# Learned estimates of DFT results for possibly hypothetical materials (not simulated directly)

Q: What does ML-r²SCAN give for monoclinic BiPt₂Y₂Sb (Pm)?
A: The interband ε2 (1.25 eV) is 7.0.

Task: estimate the ML-r²SCAN result for CsGaCr2O8 (C2/m).
Answer: electronic polarisability 20.4 Å³ per formula unit

Q: What does ML-r²SCAN give for rhombohedral AlMg₂LaAc₂Ge₂O₁₂ (R-3)?
A: The electron Frohlich coupling is 2.51.

Q: What does ML-r²SCAN give for TaPdPt (Ama2) (remark: probably metallic, and in good metals electrons carry most of the heat)?
A: The minimum lattice thermal conductivity is 0.785 W/(m K).

Q: What does ML-r²SCAN give for monoclinic Ga₃RhLa₂ (Cm)?
A: The plasmonic quality −ε1/ε2 at 633 nm is 0.08.

Task: estimate the ML-r²SCAN+rVV10 result for orthorhombic Ag₂TeO₂S (Cmc2₁).
Answer: electron mass (along c) 1.02 m_e

Q: What does ML-r²SCAN+U give for triclinic PbNi₄Hf₃F₂₂ (P1)?
A: The vibrational free energy (50 K) is 50.1 meV/atom.

Task: estimate the ML-r²SCAN result for the tetragonal NbCu₄SrP₂(100) surface (P4/mmm).
Answer: tensile surface stress averaged over directions 0.67 N/m

Task: estimate the ML-r²SCAN with HSE06 band edges result for K on Ba's site in Ba2BiSbO6 (R-3) (in the growth that favours it most) (remark: further charges may be stable).
Answer: formation energy with Fermi level at valence band top (charge 0) 0.82 eV

Task: estimate the ML-r²SCAN result for trigonal Hf₁₆Na₃₂AsN₃₁ (P3m1).
Answer: Young's modulus 127 GPa

Task: estimate the ML-r²SCAN result for monoclinic La₅Ni₃Se (P2/m).
Answer: states at the Fermi level 0.75 per eV per atom

Q: What does ML-r²SCAN+U give for triclinic FeBi₂NaO₆ (P1)?
A: The elastic constant (C44) is 50.4 GPa.